Estimates, from a fitted model

# ML-estimated band gap [electron-volts]
orthorhombic Eu2TeS6 (P212121) 1.28
NaSc0.9Nd0.1Se2O6 5.34
AlSmCe4S9 1.88
DyV2BO8 3.32
Ti0.95Se0.05O2 3.13
Cs0.5Rb1.5O 2.06
SnLaNaS4 2.56
NiAg2SnSe4 0.85